Properties predicted by machine learning for real and hypothetical materials (not first-principles results)

monolayer WSe₂ covered by Sn₀.₇La₀.₃O₁.₈₅ | ML-r2SCAN with hybrid band edges (remark: a learned potential made the glass; this method failed a lab check) | electron barrier -0.64 eV
La₀.₈₆Si₀.₁₄O₁.₅₇ glass | ML-r2SCAN meta-GGA (remark: a learned potential made the glass) | predicted gap with tail states 3.94 eV
monolayer HfS2 on Ir(100) | ML-r2SCAN+rVV10 with HSE06 band edges (remark: this method failed a lab check) | electron barrier 0.67 eV
CsCdI3 (C2/m) | ML-HSE06 hybrid DFT | predicted band gap 3.66 eV
Hf₃Pd₄Si₄(001) (Immm, #71) | ML-r2SCAN meta-GGA | surface energy 2.01 J/m²
HfW₂/Si(111) stack | ML-r2SCAN meta-GGA | interface energy 0.26 J/m²
GaN covered by Si₀.₇Ga₀.₃N₁.₂₃ | ML-r2SCAN with hybrid band edges (remark: a learned potential made the glass; this method failed a lab check) | electron barrier 1.40 eV
aluminum azide (R3̄m, #166) | ML-r2SCAN meta-GGA | electron effective mass 2.00 electron masses
Cd₃MoN₄ (Pmn2₁, #31), V_N defect | ML-HSE06 hybrid DFT (remark: further charges may be stable) | transition level above valence band (0/-1) 2.09 eV
Rh6IrCu (P4/mmm) | ML-r2SCAN meta-GGA | shear modulus 139 GPa
CeNdH₂SCl₂ (Pc, #7) | ML-HSE06 hybrid DFT (remark: 4f levels left out) | predicted band gap 3.38 eV
Zr2TaCo2 (Immm) | ML-r2SCAN meta-GGA | formation energy -0.14 eV per atom
BaBi₂O₄ (C2/m, #12), Oᵢ defect, under the most favorable growth conditions for the defect | ML-r2SCAN+rVV10 with HSE06 band edges (remark: further charges may be stable) | formation energy with Fermi level in mid gap 1.25 eV
La₆Si₂ON (Fm3̄m, #225) | ML-r2SCAN meta-GGA | predicted band gap 0.00 eV
Ge₇Si₂₅ (P1, #1), B_Ge defect, under the most favorable growth conditions for the defect | ML-r2SCAN with HSE06 band edges (remark: further charges may be stable) | formation energy with Fermi level in mid gap 0.62 eV
Sr₇PrY₈Ni₂Ir₁₄ (P1, #1) | ML-r2SCAN meta-GGA (remark: 4f levels left out) | predicted band gap 0.00 eV
VNb₄C₄ (I4/m, #87) | ML-r2SCAN meta-GGA | plasma energy in r2SCAN 3.47 eV
Ti₃Rh₅/GaN(0001̄) stack | ML-r2SCAN meta-GGA | interface energy 1.68 J/m²
stannite CZTS, neutral V_Zn defect, zinc-rich environment | ML-r2SCAN meta-GGA | formation energy 2.14 eV
film of VNi₃(001) on BaHfN₂(001) | ML-r2SCAN+rVV10 with HSE06 band edges (remark: this method failed a lab check) | electron barrier 0.11 eV
Sm/GaAs(110) stack | ML-r2SCAN with HSE06 band edges (remark: this method failed a lab check; 4f levels left out) | electron barrier 0.53 eV
Al₄Bi₃As (I4̄2m, #121) | ML-r2SCAN+rVV10 | formation energy -0.12 eV per atom
RhBi on AlSb(001) | ML-r2SCAN with HSE06 band edges (remark: this method failed a lab check) | electron barrier 0.99 eV
monolayer ZrSe₂ contacted by PtTe | ML-r2SCAN+rVV10 with HSE06 band edges (remark: this method failed a lab check) | electron barrier 0.24 eV
PtSi in contact with ZrO₂ | ML-r2SCAN meta-GGA (remark: a learned potential made the glass) | unrelaxed work of separation 1.91 J/m²
β-In₀.₂₅Ga₁.₇₅O₃/β-Al₁.₅Ga₀.₅O₃, pseudomorphic on β-AlGaO₃(010) | an ML model of a dielectric-dependent hybrid + spin-orbit coupling (remark: this method failed a lab check) | hole barrier from the first layer into the second 0.16 eV
Si₀.₈₇Nb₀.₀₉P₀.₀₄O₂.₀₆₅ glass | ML-r2SCAN+rVV10 (remark: a learned potential made the glass) | Young's modulus 63 GPa
Nb2FeTeO8 (Cm) | ML-HSE06+D3 | predicted band gap 2.21 eV
Sr4Sn4O11 (Pmn21) | ML-HSE06 hybrid DFT | electronic permittivity 4.44
Nd₂Y₃Ta₅Cd₅O₂₅ (Iba2, #45) | ML-r2SCANh (remark: without LO-TO splitting) | highest zone-center phonon 862 cm⁻¹
Si₀.₀₅Se₀.₂S₀.₇₅ glass | ML-r2SCAN+rVV10 (remark: a learned potential made the glass) | Young's modulus 10.6 GPa
Al₀.₆₅Mg₀.₂₄Si₀.₁₁O₁.₄₃₅ glass | ML-HSE06 hybrid DFT (remark: a learned potential made the glass) | predicted gap with tail states 5.08 eV